Pd3MgTe8 (palladium magnesium telluride) (C2/m) | ML-r2SCAN+rVV10 | absorption of a small sphere in water (400 to 700 nm): 18 μm²/μm³
intermetallic HfTi2Pd2 (I4/mmm) | ML-DFT (r2SCAN) | absorption of a small sphere in water (400 to 700 nm): 17 μm²/μm³
intermetallic Zn2AgAu3 (P4/mmm) | ML-DFT (r2SCAN) | absorption of a small sphere in water (400 to 700 nm): 21 μm²/μm³
intermetallic Hf4Cu6AgIr (Pmmm) | ML-DFT (r2SCAN) | absorption of a small sphere in water (400 to 700 nm): 15 μm²/μm³